Machine-learning estimates for possibly hypothetical materials.

ML-r²SCAN+rVV10 with HSE06 band edges run on P2/c ScTaO4(110) on I4/mmm Rb2HgO2(110) finished: valence band offset E_v(ScTaO₄) − E_v(Rb₂HgO₂) = -0.8 eV